Surrogate-model predictions

When ThRh3 (111) (Pm-3m) deposited on Cr2AlC (0001) (P63/mmc) is calculated with ML-r2SCAN+rVV10, the work of interfacial separation is 4.86 J/m2.
When Ge (100) (Fd-3m) deposited on Te (10-10) (P3121) is calculated with ML-r2SCAN+rVV10, the work of interfacial separation is 0.83 J/m2.
When RuP2 (010) (Pnnm) deposited on Ba5Ta4O15 (0001) (P-3m1) is calculated with ML-r2SCAN+rVV10, the work of interfacial separation is 0.39 J/m2.
When the Sc (0001)–WB (112) interface is calculated with ML-r2SCAN+rVV10 (remark: this method has passed no lab check, and failed one on pairs that react), the work of separation (WoS) is 4.08 J/m2.
When the CuZn (110)–VB (101) interface is calculated with ML-r2SCAN+rVV10 (remark: this method has passed no lab check, and failed one on pairs that react), the work of separation (WoS) is 3.22 J/m2.
We ran ML-r2SCAN+rVV10 on W (110) (Im-3m) deposited on TeO3 (11-20) (R-3c) (remark: this method failed a lab check: work of separation) and found that its work of interfacial separation is 6.03 J/m2.
We ran ML-r2SCAN+rVV10 on Fm-3m ThN(100) on P-31c Ti3O(0001) and found that its work of interfacial separation is 2.74 J/m2.
When Y2BiO2 (101) (I4/mmm) deposited on Pt2Si (101) (I4/mmm) is calculated with ML-r2SCAN+rVV10, the work of interfacial separation is 1.47 J/m2.
When NbSi2 (10-10) (P6222) deposited on Ta2Ni (101) (I4/mcm) is calculated with ML-r2SCAN+rVV10, the work of interfacial separation is 4.96 J/m2.
We ran ML-r2SCAN+rVV10 on SiSe2 (110) (Ibam) deposited on MgAl2O4 (100) (Fd-3m) and found that its work of interfacial separation is 0.26 J/m2.
When R-3m RbSmS2(0001) on R-3m Sb2Te2Se(0001) is calculated with ML-r2SCAN+rVV10, the work of interfacial separation is 0.26 J/m2.
We ran ML-r2SCAN+rVV10 on YIr2 (111) (Fd-3m) deposited on BaPd (010) (Cmcm) and found that its work of interfacial separation is 2.14 J/m2.
When P4/mcc TaTe4(100) on P41212 Ti5Si4(101) is calculated with ML-r2SCAN+rVV10, the work of interfacial separation is 1.71 J/m2.
We ran ML-r2SCAN+rVV10 on HoMg (100) (Pm-3m) deposited on Pd (111) (Fm-3m) and found that its work of interfacial separation is 4.3 J/m2.
We ran ML-r2SCAN+rVV10 on P63/mcm Ti5Si3(0001) on P-3m1 MgCl2(0001) (remark: this method failed a lab check: work of separation) and found that its work of interfacial separation is 0.54 J/m2.
We ran ML-r2SCAN+rVV10 on CdTe (100) (F-43m) deposited on PdS (001) (P42/m) and found that its work of interfacial separation is 0.9 J/m2.
We ran ML-r2SCAN+rVV10 on R-3c IrF3(10-14) on R-3c GaF3(10-14) and found that its work of interfacial separation is 2.78 J/m2.
We ran ML-r2SCAN+rVV10 on the Au (111)–YAlO3 (100) interface (remark: this method failed a lab check: a work of adhesion's change between two substrates) and found that its work of separation (WoS) is 0.98 J/m2.
When AlP (110) (F-43m) deposited on PtO2 (100) (Pnnm) is calculated with ML-r2SCAN+rVV10, the work of interfacial separation is 2.81 J/m2.
When LaS (100) (Fm-3m) deposited on MgO (100) (Fm-3m) is calculated with ML-r2SCAN+rVV10 (remark: this method failed a lab check: work of separation), the work of interfacial separation is 0.48 J/m2.
When P-6m2 TaN(10-11) on Fm-3m LiBr(100) is calculated with ML-r2SCAN+rVV10 (remark: this method failed a lab check: work of separation), the work of interfacial separation is 0.99 J/m2.
We ran ML-r2SCAN+rVV10 on Pd3Sn (110) (Pm-3m) deposited on Ge (110) (Fd-3m) (remark: this method failed a lab check: work of separation) and found that its work of interfacial separation is 2.67 J/m2.
We ran ML-r2SCAN+rVV10 on the Ca (111)–MgAl2O4 (001) interface (remark: this method failed a lab check: a work of adhesion's change between two substrates) and found that its work of separation (WoS) is 0.59 J/m2.
When Dy (0001) (P63/mmc) deposited on PrMg (110) (Pm-3m) is calculated with ML-r2SCAN+rVV10, the work of interfacial separation is 1.97 J/m2.
When SrCaSi (001) (Pnma) deposited on Sr2Si (001) (Pnma) is calculated with ML-r2SCAN+rVV10, the work of interfacial separation is 1.48 J/m2.
When Pm-3n W(110) on Ibam Ba2ZnSb2(011) is calculated with ML-r2SCAN+rVV10 (remark: this method failed a lab check: work of separation), the work of interfacial separation is 2.06 J/m2.
We ran ML-r2SCAN+rVV10 on Ni2B (101) (I4/mcm) deposited on GdNbO4 (110) (C2/c) (remark: this method failed a lab check: work of separation) and found that its work of interfacial separation is 1.33 J/m2.
When Cu2WS4 (001) (I-42m) deposited on Ba2ZrS4 (001) (I4/mmm) is calculated with ML-r2SCAN+rVV10, the work of interfacial separation is 0.28 J/m2.
When V3B4 (110) (Immm) deposited on KHoS2 (0001) (R-3m) is calculated with ML-r2SCAN+rVV10 (remark: this method failed a lab check: work of separation), the work of interfacial separation is 0.42 J/m2.
We ran ML-r2SCAN+rVV10 on VTc (111) (Pm-3m) deposited on RbNdO2 (0001) (R-3m) (remark: this method failed a lab check: work of separation) and found that its work of interfacial separation is 0.61 J/m2.
We ran ML-r2SCAN+rVV10 on CoB (210) (Pnma) deposited on LaScO3 (100) (Pnma) (remark: this method failed a lab check: work of separation) and found that its work of interfacial separation is 1.44 J/m2.
When PbS (100) (Fm-3m) deposited on K2Te (110) (Fm-3m) is calculated with ML-r2SCAN+rVV10, the work of interfacial separation is 0.42 J/m2.